# ML estimates for materials that may not exist

With ML-DFT (r2SCAN), we obtain for a (111) slab of Al3Si (Pm-3m) a r²SCAN ΔE_ads(O) of -1.79 eV.
With ML-DFT (r2SCAN), we obtain for the Zr impurity in Ir at T = 600 K a grain boundary segregation free energy of -0.77 eV.
With ML-r2SCAN with HSE06's shift, we obtain for glassy (HfO2)0.582(Ta2O5)0.241(Al2O3)0.177 (remark: a learned potential made the glass; this method failed a lab check) a predicted E_Tauc of 4.94 eV.
Calculations on a (310) slab of RbK7Ta8O24 (Pm-3m) with ML-RPBE yield a RPBE adsorption energy of OH of 1.02 eV.
With ML-DFT (r2SCAN), we obtain for MoRhIr6 (P-6m2) a plasma frequency ω_p of 6.06 eV.
Calculations on CaFeCoB6 (Imm2) with ML-DFT (r2SCAN) yield a modulus of elasticity in shear of 170 GPa.
Calculations on AlSb(001) contacted by ErAs with ML-DFT (r2SCAN) yield an interface energy per unit area of 0.79 J/m2.
Calculations on glassy Zn17Si53As15Sb15 (at.%) with ML-r2SCAN+D3 (remark: a learned potential made the glass) yield an E_form of -0.26 eV per atom.
With ML-r2SCAN+rVV10, we obtain for graţianite (Bi2MnS4) an effective mass of holes of 1.19 mₑ.
Calculations on an As interstitial (As(i)) in P2O5 (Pnma) (in the growth that favours it most) with ML-r2SCAN+rVV10 with HSE06 band edges (remark: further charges may be stable) yield a formation energy (E_F = E_g/2) of 3.72 eV.
With ML-DFT (r2SCAN), we obtain for CuCr3S5 (Pna2_1) a static dielectric constant of 15.1.
Calculations on C15H10F2N2O5 (Pc) with ML-r2SCAN+rVV10 yield a modulus of elasticity in shear of 6.0 GPa.
With ML-hybrid DFT (HSE06), we obtain for Cs5OsTa4OF29 (P1) a predicted band gap of 2.95 eV.
Calculations on Pnma Co2Si(001) on C2/c BiO2(100) with ML-r2SCAN+rVV10 (remark: this method failed a lab check) yield a work per unit area to separate the interface into two free surfaces of 2.25 J/m2.
Calculations on the cubic Cu3TaSe4(110)/hexagonal Zr5Si3(10-11) interface with ML-r2SCAN+rVV10 (remark: this method failed a lab check) yield a work per unit area to separate the interface into two free surfaces of 2.15 J/m2.
Calculations on BaCa2YAg6 (P-3m1) with ML-DFT (r2SCAN) yield a plasma frequency ω_p of 3.48 eV.
With ML-r2SCAN0, we obtain for DyTaO4 (P2/c) (remark: without LO-TO splitting) a highest phonon wavenumber at q = 0 (without LO–TO splitting) of 844 cm^-1.
With ML-DFT (r2SCAN), we obtain for glassy Ge28Si36Te19Se17 (at.%) (remark: a learned potential made the glass) a static dielectric constant of 15.7.
With ML-r2SCAN with hybrid band edges, we obtain for the a-LuPrO3/Ge heterojunction (remark: a learned potential made the glass; this method failed a lab check; 4f levels left out) a conduction band offset (CBO, LuPrO3 relative to Ge) of 2.71 eV.
Calculations on the (La_As + As_La) defect complex in LaAs3S9 (Pnma) (charge: 0) with ML-DFT (r2SCAN) yield a formation energy of a close antisite pair of 1.59 eV.
Calculations on a dilute Au solute in Sn (Fm-3m) with ML-DFT (r2SCAN) yield an impurity solution energy relative to its pure element of 0.18 eV.
Calculations on ZnO(10-10) contacted by Ni2Si with ML-DFT (r2SCAN) yield an interface energy per unit area of 1.23 J/m2.
Calculations on amorphous Al80Ge16Zr4 oxide with ML-r2SCAN+rVV10 (remark: a learned potential made the glass) yield a Young's modulus E of 149 GPa.
With ML-r2SCAN+rVV10, we obtain for glassy (Sc2O3)0.399(CaO)0.601 (remark: a learned potential made the glass) an E_form of -3.50 eV per atom.